amorphous Ga25Si23Se52 was studied in ML-r²SCAN+D3 (remark: a learned potential made the glass), where its estimated bandgap without tail states equals 1.92 eV.
amorphous aluminum magnesium lanthanum silicon oxide (Al0.68Mg0.22La0.07Si0.03O1.405) was studied in ML-DFT (r2SCAN) (remark: a learned potential made the glass), where its estimated bandgap with tail states equals 3.98 eV.
Within ML-DFT (r2SCAN), amorphous Si50Y34La16 oxynitride with 17% N (remark: a learned potential made the glass) is found to have an estimated bandgap with tail states of 3.66 eV.
Within ML-hybrid DFT (HSE06), amorphous Se-Ge-Sb (37 at.% Ge and 19 at.% Sb, balance Se) (remark: a learned potential made the glass) is found to have an estimated bandgap without tail states of 1.55 eV.
amorphous Si27.4La11.7O37.7N23.1 was studied in ML-hybrid DFT (HSE06) (remark: a learned potential made the glass), where its estimated bandgap with tail states equals 4.31 eV.
amorphous As-Se-Ge (32 at.% Se and 7 at.% Ge, balance As) was studied in ML-hybrid DFT (HSE06) (remark: a learned potential made the glass), where its estimated bandgap without tail states equals 1.87 eV.
Within ML-hybrid DFT (HSE06), amorphous Sr16.4Si15.7Ta7O51.7N9.1 (remark: a learned potential made the glass) is found to have an estimated bandgap with tail states of 4.31 eV.
Within ML-hybrid DFT (HSE06), amorphous Se-As-Te-Ge (25 at.% As, 14 at.% Te and 9 at.% Ge, balance Se) (remark: a learned potential made the glass) is found to have an estimated bandgap without tail states of 2.03 eV.
Within ML-DFT (r2SCAN), amorphous silicon strontium scandium oxide (Si0.51Sr0.34Sc0.15O1.585) (remark: a learned potential made the glass) is found to have an estimated bandgap with tail states of 4.42 eV.
amorphous Si41Sc34Al25 oxynitride with 25% N was studied in ML-DFT (r2SCAN) (remark: a learned potential made the glass), where its estimated bandgap with tail states equals 3.25 eV.
amorphous S44Y39Mg17 oxynitride with 25% N was studied in ML-DFT (r2SCAN) (remark: a learned potential made the glass), where its estimated bandgap with tail states equals 3.33 eV.
Within ML-hybrid DFT (HSE06), amorphous Te-Ga-Si (10 at.% Ga and 7 at.% Si, balance Te) (remark: a learned potential made the glass) is found to have an estimated bandgap without tail states of 1.28 eV.